Machine-learning estimates, not calculations

rutile TiO$_{2}$, Hf$_{Ti}$–Ga$_{Ti}$
functional: surrogate HSE06
remark: shallow levels aren't counted
(0/+) level relative to the valence band maximum: 0.29 eV

GaN, Na$_{Ga}$–C$_{Ga}$
functional: ML-predicted HSE06
remark: shallow levels aren't counted
(-/0) level relative to the valence band maximum: 1.27 eV

monoclinic HfO$_{2}$ (space group P2$_{1}$/c), Va$_{Hf}$–Y$_{Hf}$
functional: estimated HSE06
remark: shallow levels aren't counted
(-/0) level relative to the valence band maximum: 1.11 eV

3C-SiC (space group F$\bar{4}$3m), In$_{C}$–Co$_{C}$
functional: ML-predicted HSE06
remark: shallow levels aren't counted
(2-/-) level relative to the valence band maximum: 2.21 eV